Estimated by a model fitted to DFT

1. P-3m1 Ni2In3(10-10) on Fm-3m Au(111): ML-r²SCAN+rVV10 work of separation W_sep 2.31 J/m2
2. IrSi (101) (Pnma) deposited on Nb₅B₆ (010) (Cmmm): ML-r²SCAN+rVV10 work of separation W_sep 4.38 J/m2
3. ZrB₂ (10-11) (P6/mmm) deposited on Ti₄O₅ (001) (I4/m): ML-r²SCAN+rVV10 work of separation W_sep 2.94 J/m2
4. NbAu₂ (10-10) (P6/mmm) deposited on ScPt₃ (100) (Pm-3m): ML-r²SCAN+rVV10 work of separation W_sep 5.5 J/m2
5. Ce (001)–K-terminated KMgF₃ (001) (cubic perovskite type) interface: ML-r²SCAN+rVV10 (remark: this method failed a lab check: a work of adhesion's change between two substrates) work of separation W_sep 0.47 J/m2
6. BaGeF₆ (01-12) (R-3m) deposited on ZnCO₃ (10-14) (R-3c): ML-r²SCAN+rVV10 work of separation W_sep 0.67 J/m2
7. LaZn₅ (11-21) (P6/mmm) deposited on W (110) (Pm-3n): ML-r²SCAN+rVV10 work of separation W_sep 3.48 J/m2
8. Nb₅Si₃ (110) (I4/mcm) deposited on Ni₃Si (111) (Pm-3m): ML-r²SCAN+rVV10 work of separation W_sep 4.01 J/m2
9. Ta₃Al₂C (110) (P4₁32) deposited on CoGa (110) (Pm-3m): ML-r²SCAN+rVV10 work of separation W_sep 3.68 J/m2
10. P6422 TaSi2(0001) on Pm-3m Ni3Si(111): ML-r²SCAN+rVV10 work of separation W_sep 5.02 J/m2
11. Ti₂GaN (0001) (P6₃/mmc) deposited on Ar (110) (Fm-3m): ML-r²SCAN+rVV10 (remark: this method failed a lab check: work of separation) work of separation W_sep 0.17 J/m2
12. TbAs (100) (Fm-3m) deposited on CoGa (110) (Pm-3m): ML-r²SCAN+rVV10 work of separation W_sep 1.73 J/m2